Learned estimates of DFT results for possibly hypothetical materials:

BaGe6/GaN(0001); ML-r2SCAN; interface energy: 1.13 J/m²
AuGa2 on diamond(110); ML-r2SCAN; interface energy: 3.95 J/m²
ScIr/Si(110); ML-r2SCAN; interface energy: 0.47 J/m²
Mg3La on ZnS(001); ML-r2SCAN; interface energy: -1.84 J/m²
Pd3Sn/GaP(001); ML-r2SCAN; interface energy: 0.69 J/m²
NbB/H-terminated diamond(001); ML-r2SCAN; interface energy: 3.39 J/m²
Ru2B3/AlGaN2(0001); ML-r2SCAN; interface energy: 1.50 J/m²
Co2Si on Si(111), with segregated As; ML-r2SCAN; interface energy: 0.34 J/m²
NbB on ZnS(110); ML-r2SCAN; interface energy: 1.39 J/m²
Y3Si5 on ZnO(10-10); ML-r2SCAN; interface energy: -2.96 J/m²
CoGa3/Ge(001); ML-r2SCAN; interface energy: 0.84 J/m²
Zr3Co/AlSb(001); ML-r2SCAN; interface energy: -0.05 J/m²
Yb3Si5 on GaN(0001); ML-r2SCAN; interface energy: 1.01 J/m²
NbRh3 on InGaP2(110); ML-r2SCAN; interface energy: 0.16 J/m²
Pt2Ga3/Ga2AsSb(110); ML-r2SCAN; interface energy: 0.63 J/m²
TaNi2Ga/Ge(111); ML-r2SCAN; interface energy: 0.65 J/m²
Tm/Ga2AsSb(110); ML-r2SCAN; interface energy: -3.08 J/m²
ZrGa/4H-SiC(0001); ML-r2SCAN; interface energy: 1.84 J/m²
TiAl2/4H-SiC(0001); ML-r2SCAN; interface energy: 1.57 J/m²
ScZn/GaN(0001); ML-r2SCAN; interface energy: -0.40 J/m²
WRh3/BP(001); ML-r2SCAN; interface energy: 1.22 J/m²
ErSi/InAs(110); ML-r2SCAN; interface energy: -0.28 J/m²
WSi2/ZnO(0001); ML-r2SCAN; interface energy: -0.26 J/m²
ScGa3/AlP(001); ML-r2SCAN; interface energy: 0.45 J/m²